# Output of a DFT surrogate for possibly hypothetical materials

ML-r²SCAN run on Zn2TaEr2C2(0001) surface (P-3m1) finished: vacuum work function = 4.11 eV